# Neural-network predictions

Crystal; Symmetry; System; Functional; Defect formation enthalpy ΔHf [eV]
LaCs3I6; P21/c; neutral iodine vacancy (V_I), I-rich growth conditions; ML-r2SCAN+rVV10; 3.3
La3Fe3Co4Ni3Au6; P3m1; neutral Au vacancy, Au-rich; ML-r²SCAN; 0.9